L12 NbIr3(111)/orthorhombic Bi2TeO5(100) contact
functional: ML-r²SCAN+rVV10 with HSE06 band edges
remark: this method failed a lab check
electron Schottky barrier: 1.18 eV

AgTe2S4 (#12)
functional: ML-r²SCAN+rVV10
bulk modulus B: 34.0 GPa

GaAs/In0.3125Al0.6875As0.375P0.625 on In0.05Ga0.95As(001)
functional: ML-HSE06 + spin-orbit coupling
remark: this method failed a lab check
conduction band step from GaAs to In0.3125Al0.6875As0.375P0.625: 0.13 eV

La2TbTiO6 (Cmc21)
functional: ML-r²SCAN+U+rVV10
shear modulus of elasticity: 46.8 GPa

P42/mnm GeO2(100) on I-42d ZnGeAs2(110)
functional: ML-r²SCAN+rVV10
remark: this method failed a lab check
work of separation: 0.59 J/m^2

MnCdS2 (#74), cadmium interstitial
functional: ML-HSE
remark: further charges may be stable
ε(1+/0) − E_v: 1.78 eV

Ga2ZnSe2S2 (#113)
functional: ML-r²SCAN
average electron effective mass: 0.207 mₑ

Mo2AlSi3 (P1)
functional: ML-r²SCAN
Drude plasma energy ħΩ_p: 2.40 eV